Estimated by a model fitted to DFT

wurtzite GaN (P63mc), complex of C at a N site and Ta in place of one Ga atom; ML-estimated HSE06 (remark: shallow levels aren't counted); thermodynamic +1/0 level above the valence band 3.15 eV
2H-WS2 (P63/mmc), P_W substitutional defect adjacent to Sr occupying one W site; estimated HSE06 (remark: shallow levels aren't counted); -2/-3 level relative to the VBM 1.44 eV
hexagonal BN, one Sc atom in place of a host B atom adjacent to P substituting for B; ML-estimated HSE06 (remark: shallow levels aren't counted); (+2/+1) level measured from the valence band maximum 2.82 eV
baddeleyite-type HfO2, extra, interstitial Fe atom paired with interstitial O; ML-HSE06 (remark: shallow levels aren't counted); E(+4/+3) − E_VBM 0.66 eV